Values estimated by a neural network for materials that may not exist

Crystal  Symmetry  Theory  ρ [g/cm³]
Ti2RuAl3 intermetallic  P63/mmc  ML-DFT-r2SCAN  5.0
strontium silver arsenide SrAgAs  P-6m2  ML-r2SCAN+rVV10  6.0
CaAg16Cd7Ge8S32  Cm  ML-r2SCANh  4.7
zirconium manganese silicide Zr2Mn3Si4  Cmce  ML-DFT-r2SCAN  5.9
NaTiZn3Si  Fmmm  ML-r2SCAN+rVV10  4.8
LiSi2O3N  Pc  ML-DFT-HSE06  2.6
Li2SrGeTe4  I-42m  ML-HSE06+D3  5.1
C15H13NO4  P-42m  ML-r2SCAN+rVV10  1.5